crystal; theory; remark; result
a-As25Se58Al17; ML-r2SCAN+rVV10; a learned potential made the glass; mass per unit volume 4.19 g/cm3
β-Al1.5In0.25Ga0.25O3–β-Al0.75In0.25GaO3 heterointerface, pseudomorphic on β-Al0.25In0.25Ga1.5O3(010); an ML model of a dielectric-dependent hybrid + spin-orbit coupling; this method failed a lab check; conduction band step from β-Al1.5In0.25Ga0.25O3 to β-Al0.75In0.25GaO3 -0.44 eV
In0.375Al0.25Ga0.375Sb–In0.5625Ga0.4375As heterointerface, pseudomorphic on InAs(110); ML-HSE06 + spin-orbit coupling; this method failed a lab check; valence band step from In0.5625Ga0.4375As to In0.375Al0.25Ga0.375Sb 0.58 eV
amorphous 57.1SiO2–17.1La2O3–13.6Al2O3–12.1Ta2O5 (mol%); ML-r2SCAN; a learned potential made the glass; predicted bandgap energy with band tails included 4.20 eV